Crystal	Space group	Method	Daylight through a 10 nm film [%]
Ho7Cd4Si10Pt9	Cm	ML-r2SCAN	25
Ti3Mo3N4	Amm2, No. 38	ML-r2SCAN	18